In place of calculations or measurements, all entries below give a machine-learned model's estimate of what the named method would yield. Some random noise has been added.

Within ML-r²SCAN+rVV10, the work of adhesion (energy per area to part the interface into relaxed surfaces, leaving the impurity where the energy is lower) for an interface holding 6.8 Cl atoms per square nanometre between Ta (110) and HfO2 (110) (polar orthorhombic hafnia type) (remark: this method failed a lab check: a work of adhesion's change between two substrates) comes to 1.0 J/m^2.
ML-HSE06 predicts the pairing energy for neutral pair from neutral constituents (positive = bound) for the H–As complex (H<sub>O</sub>–As<sub>Al</sub>) in rhombohedral perovskite lanthanum aluminate to be 3.4 eV.
Our ML-HSE06 estimate of the complex binding energy (isolated defects minus complex) for neutral defects for a Fe–Fe defect pair (Fe_{Si}–Fe_{Si}) in zinc-blende Si0.5Ge0.5 (ordered alloy phase) is 0.5 eV.
For a system consisting of Cl on Si's site next to Mo on Si's site in diamond cubic Si (Fd-3m), the ML-HSE06 binding energy Eb (neutral pair from neutral constituents, positive means attraction) is 1.78 eV.
Next is Nb (110) bonded to Ti-ended 211 MAX-structured Ti2AlN (0001) with C at a dose of 3.9e14 cm^-2 in between (remark: this method has passed no lab check, and failed one on pairs that react), where ML-r²SCAN+rVV10 puts the relaxed separation work at 5.54 J/m^2.
Our ML-r2SCAN estimate of the segregation energy (energy change on moving the dopant from inside the semiconductor to its most stable interface site) for substitutional Zn on the Si site at the buried interface of Gd (hcp)-covered SiGe (110) (remark: an idealized interface) is -1.3 eV.
Our ML-r2SCAN estimate of the segregation energy for Te on the Si sublattice in the interfacial region of amorphous Ta0.7La0.3O2.2/Si (001) (remark: an idealized interface; a learned potential made the glass) is -2.3 eV.
System: the Al-on-Si substitution at the interface of Si (001) with an overlayer of YIn3 (relaxed from COD 1539399) (remark: an idealized interface); functional: ML-r2SCAN; best-site segregation energy: -1.3 eV.
At the ML-r2SCAN level, the work of separation (relaxed, with the impurity staying on whichever surface gives the lower energy) for Al (111) deposited over B at 0.90 monolayer coverage on rhombohedral trifluoride-structured AlF3 (01-12) (remark: not checked against measurements) is 0.6 J/m^2.
We consider the NiAl (110)/Hf-ended orthorhombic perovskite-structured SrHfO3 (101) stack with an amount of C equivalent to 1/2 ML between the layers (remark: this method failed a lab check: a work of adhesion's change between two substrates), for which the ML-r²SCAN+rVV10 relaxed interfacial work of separation is 1.4 J/m^2.
Here the segregation energy for substitutional Mg on the Si site at the interface that SiGe (001) forms with Pt2Si (remark: an idealized interface) is given by ML-r2SCAN as -1.3 eV.
The binding energy of the complex (isolated defects minus complex) for neutral defects for As on O's site next to As on O's site in wurtzite BeO (P63mc), according to ML-HSE06, is 2.15 eV.
What does ML-HSE06 give for the overall cluster binding energy (all species neutral, positive when more stable than the fully separated parts) of the vacancy-dopant cluster B2N2V in diamond-cubic Ge (Fd-3m)? about 3.5 eV.
Within the ML-r²SCAN+rVV10 approximation, the relaxed adhesion energy (work per area to split the interface, minimized over which surface keeps the impurity) for the TiN (001)-on-FeSi-structured CoSi (001) interface carrying N impurities at 7.8e14 cm⁻² (remark: this method has passed no lab check, and failed one on pairs that react) takes the value 2.0 J/m^2.
The relaxed work of separation that ML-r²SCAN+rVV10 assigns to the Ag (111)/Ta-ended TaN (10-11) (tungsten carbide type) boundary decorated with 1.8e14 F atoms per square centimetre (remark: this method has passed no lab check, and failed one on pairs that react) is 2.09 J/m^2.
